Estimates from a network trained on simulations (not simulated directly).

Task: estimate the ML-r2SCAN result for Na₅Mg₄Zn (P4/mmm, no. 123).
Answer: plasma frequency 6.19 eV

Task: estimate the ML-r²SCAN+rVV10, from the Fermi surface result for CsScTe₆C₈ (Amm2, no. 38).
Answer: mean plasma frequency 2.37 eV

Task: estimate the ML-r2SCAN result for Fe₁₂NiSb₁₆Pd₃ (P6₃/mmc, no. 194).
Answer: plasma frequency 2.27 eV

Q: What does ML-r2SCAN give for Cr6Ni5Pt (Pmma)?
A: The plasma frequency is 2.64 eV.

Q: What does ML-r²SCAN+U give for Zr3Ti2FeGeRhO9 (P1)?
A: The plasma frequency is 1.23 eV.

Task: estimate the ML-r2SCAN result for Sr₃Zn₈In₁₈Ga₂Ni₃ (P4/mmm, no. 123).
Answer: plasma frequency 4.43 eV

Q: What does ML-r2SCAN give for Ca₂Ga₃Sn (R3̄m, no. 166)?
A: The plasma frequency is 5.65 eV.

Task: estimate the ML-r2SCAN result for Sr₃Ni₇In₂ (Fmm2, no. 42).
Answer: plasma frequency 2.54 eV